Estimates for ideal, clean interfaces

| Compound | Theory | Remark | Reversible work per unit area to separate the interface into two free surfaces [J/m2] |
|---|---|---|---|
| Ni(111) on CaCO3(10−14) (calcite structure) | estimated r²SCAN+rVV10 | this method failed a lab check: a work of adhesion's change between two substrates | 0.87 |